Task: estimate the ML-r2SCAN+rVV10 result for P63/mmc Zr(0001) on P63mc Ru7B3(10-10), fit 2 (remark: this method failed a lab check).
Answer: work of separation per unit area 5.5 J/m^2

Q: What does ML-r2SCAN+rVV10 give for I-42m Cu2CdSnS4(001) with a Cmcm LaRh(010) overlayer (remark: this method failed a lab check)?
A: The work of separation per unit area is 2.1 J/m^2.

Q: What does ML-r2SCAN+rVV10 give for Pnma GeSe(001) with a P63/m Si3N4(10-10) overlayer (remark: this method failed a lab check)?
A: The work of separation per unit area is 1.4 J/m^2.

Q: What does ML-r2SCAN+rVV10 give for P42/nmc ZrO2(101) with a C2/c SrAl4O7(110) overlayer, lattice match 2 (remark: this method failed a lab check)?
A: The work of separation per unit area is 2.1 J/m^2.

Task: estimate the ML-r2SCAN+rVV10 result for P63/mmc NiSb(0001) on P63mc ZnO(11-20) (remark: this method failed a lab check).
Answer: work of separation per unit area 2.0 J/m^2

Task: estimate the ML-r2SCAN+rVV10 result for Fm-3m SrO(100) with a P4/nmm TaMoN(001) overlayer (remark: this method failed a lab check).
Answer: work of separation per unit area 0.7 J/m^2

Q: What does ML-r2SCAN+rVV10 give for P63/mmc MoSe2(0001) with a P-3m1 Sb2Te(0001) overlayer (remark: this method failed a lab check)?
A: The work of separation per unit area is 0.3 J/m^2.

Q: What does ML-r2SCAN+rVV10 give for P42/mnm MgF2(100) with an I4/mcm TiSb2(110) overlayer (remark: this method failed a lab check)?
A: The work of separation per unit area is 0.5 J/m^2.

Q: What does ML-r2SCAN+rVV10 give for Pnma Ca3GeO(010) with a Cmcm TaB(010) overlayer (remark: this method failed a lab check)?
A: The work of separation per unit area is 2.1 J/m^2.

Task: estimate the ML-r2SCAN+rVV10 result for R-3m Ba3As2O8(01-12) with a Fd-3m YNi2(110) overlayer, lattice match 2 (remark: this method failed a lab check).
Answer: work of separation per unit area 1.5 J/m^2

Task: estimate the ML-r2SCAN+rVV10 result for R-3m KNdS2(10-14) with a F-43m GaP(110) overlayer (remark: this method failed a lab check).
Answer: work of separation per unit area 0.5 J/m^2

Task: estimate the ML-r2SCAN+rVV10 result for I4/mmm Ba2PbO4(001) on I-42d SiO2(100) (remark: this method failed a lab check).
Answer: work of separation per unit area 2.0 J/m^2

Task: estimate the ML-r2SCAN+rVV10 result for Fm-3m Ni(111) with a P4/mmm TiAlN2(001) [rock salt (100)] overlayer (remark: this method failed a lab check).
Answer: work of separation per unit area 3.3 J/m^2

Task: estimate the ML-r2SCAN+rVV10 result for P-3m1 La2O3(0001) with a Fd-3m Ge(110) overlayer (remark: this method failed a lab check).
Answer: work of separation per unit area 1.0 J/m^2

Task: estimate the ML-r2SCAN+rVV10 result for P4mm BaTiO3(210) with an I-42d CuInS2(101) overlayer (remark: this method failed a lab check).
Answer: work of separation per unit area 1.1 J/m^2

Task: estimate the ML-r2SCAN+rVV10 result for Fm-3m Cu(100) with a Pmmn TaNi3(001) overlayer (remark: this method failed a lab check).
Answer: work of separation per unit area 3.9 J/m^2

Task: estimate the ML-r2SCAN+rVV10 result for Fm-3m Pt(111) with a C2/m Zn2V2O7(110) overlayer (remark: this method failed a lab check).
Answer: work of separation per unit area 1.3 J/m^2

Task: estimate the ML-r2SCAN+rVV10 result for Pnma CaZrO3(010) with a R-3m RbTbSe2(10-14) overlayer, lattice match 2 (remark: this method failed a lab check).
Answer: work of separation per unit area 1.3 J/m^2

Q: What does ML-r2SCAN+rVV10 give for Fm-3m Rb2PbCl6(100) on F-43m InP(100) (remark: this method failed a lab check)?
A: The work of separation per unit area is 0.5 J/m^2.

Q: What does ML-r2SCAN+rVV10 give for I-42d ZnSnP2(100) with a P4/mmm Sr2Nb5O9(001) overlayer (remark: this method failed a lab check)?
A: The work of separation per unit area is 1.0 J/m^2.

Q: What does ML-r2SCAN+rVV10 give for Pnnm ReAs2(010) with an I-43d Y2C3(110) overlayer (remark: this method failed a lab check)?
A: The work of separation per unit area is 2.3 J/m^2.

Task: estimate the ML-r2SCAN+rVV10 result for Cmcm InBr(110) with a Fm-3m Ir(111) overlayer (remark: this method failed a lab check).
Answer: work of separation per unit area 1.3 J/m^2

Task: estimate the ML-r2SCAN+rVV10 result for P63/mmc Hf(0001) with a R-3m Sb(0001) overlayer, lattice match 2 (remark: this method failed a lab check).
Answer: work of separation per unit area 1.9 J/m^2

Task: estimate the ML-r2SCAN+rVV10 result for P-3m1 Pr2O3(01-11) with a Fm-3m PbF2(111) overlayer, lattice match 2 (remark: this method failed a lab check).
Answer: work of separation per unit area 1.2 J/m^2

Task: estimate the ML-r2SCAN+rVV10 result for R-3m Y2C(0001) on Pnma Ru2Si(010) (remark: this method failed a lab check).
Answer: work of separation per unit area 3.5 J/m^2

Q: What does ML-r2SCAN+rVV10 give for Fm-3m PbSe(110) with a P63/mmc Mg(10-11) overlayer (remark: this method failed a lab check)?
A: The work of separation per unit area is 0.9 J/m^2.

Q: What does ML-r2SCAN+rVV10 give for Pm-3m VIr3(110) on Fm-3m BaF2(110) (remark: this method failed a lab check)?
A: The work of separation per unit area is 1.1 J/m^2.

Task: estimate the ML-r2SCAN+rVV10 result for Fd-3m MgAl2O4(100) with a Fm-3m ScSb(100) overlayer, lattice match 2 (remark: this method failed a lab check).
Answer: work of separation per unit area 1.6 J/m^2

Q: What does ML-r2SCAN+rVV10 give for I-42d CuBS2(101) with a Fm-3m Ag(110) overlayer (remark: this method failed a lab check)?
A: The work of separation per unit area is 1.3 J/m^2.

Q: What does ML-r2SCAN+rVV10 give for Pmn21 Cu2MgSiS4(010) with a Fm-3m Cu(111) overlayer (remark: this method failed a lab check)?
A: The work of separation per unit area is 1.1 J/m^2.

Q: What does ML-r2SCAN+rVV10 give for R-3m Sb(0001) with a P-6m2 MoC(10-10) overlayer (remark: this method failed a lab check)?
A: The work of separation per unit area is 1.1 J/m^2.

Q: What does ML-r2SCAN+rVV10 give for P-4m2 CdZnTe2(100) [zincblende (110)] on P63/mmc InGaO3(0001) (remark: this method failed a lab check)?
A: The work of separation per unit area is 0.5 J/m^2.